Machine-learning estimates, not calculations

4H-SiC, defect pair of a F dopant on a C site and Na at an interstitial site (F_C–Na_i) by surrogate hybrid DFT (HSE06) (remark: shallow levels aren't counted) => (+4/+3) thermodynamic transition level above the valence band edge 0.34 eV
2H-WS2 (P63/mmc), defect pair of a Ba dopant on a W site and a Br dopant on a S site (Ba_W–Br_S) by ML-hybrid DFT (HSE06) (remark: shallow levels aren't counted) => (0/-1) thermodynamic transition level above the valence band edge 0.39 eV
diamond (C), defect pair of a substitutional As dopant and Cr at an interstitial site (As_C–Cr_i) by ML-predicted hybrid DFT (HSE06) (remark: shallow levels aren't counted) => (+2/+1) thermodynamic transition level above the valence band edge 2.19 eV
w-AlN, defect pair of a Hf dopant on an Al site and a Te dopant on a N site (Hf_Al–Te_N) by surrogate hybrid DFT (HSE06) (remark: shallow levels aren't counted) => (0/-1) thermodynamic transition level above the valence band edge 5.38 eV